Estimates for ideal, clean interfaces

| Crystal | Theory | Remark | Interfacial work of separation [J/m^2] |
|---|---|---|---|
| Co2FeAl (100) [Fm-3m] covered by TiGe2 (111) [Fddd] | surrogate r²SCAN+rVV10 | - | 3.6 |
| RuO2 (100) [P42/mnm] covered by Co2FeAl (110) [Fm-3m] | surrogate r²SCAN+rVV10 | - | 3 |
| Bi2Al4O9 (010) [Pbam] covered by SrPd2 (110) [Fd-3m] | surrogate r²SCAN+rVV10 | this method failed a lab check: work of separation | 1.9 |
| RuAl (110) in contact with pseudobrookite-structured Ta3N5 (110) | surrogate r²SCAN+rVV10 | this method failed its lab check | 2.3 |
| Sr(001) on OsB2(110) (ruthenium diboride structure) | surrogate r²SCAN+rVV10 | this method has passed no lab check, and failed one on pairs that react | 2.1 |
| Nb5N6 (10-12) [P63/mcm] covered by Cr3C2 (001) [Pnma] | surrogate r²SCAN+rVV10 | - | 3.5 |
| BaZrN2 (001) [P4/nmm] covered by Pb2OClF (010) [Cmme] | surrogate r²SCAN+rVV10 | - | 0.4 |
| Ba4As2O (001) [I4/mmm] covered by Ca4Sb2O (001) [I4/mmm] | surrogate r²SCAN+rVV10 | - | 0.6 |